Predictions of a model fitted to DFT (not simulated directly)

When RbCuIrS₃ [P2₁/m, #11] is calculated with ML-DFT-HSE06, the predicted band gap in the presence of spin-orbit coupling is 1.51 eV.

We ran ML-DFT-r2SCAN on Sr₂(CN₂)Cl₂ [C2/m, #12] and found that its electron density-of-states effective mass is 0.52 m_e.

When the c-BN(100)/manganese selenide (100) heterojunction is calculated with ML-r2SCAN+rVV10 with HSE06 band edges, the CBO (BN relative to MnSe) is 1.87 eV.

When Sr₂Y₃Te₆ [C2/m, #12] is calculated with ML-r2SCAN+rVV10, the dip reflectance is 18.8 %.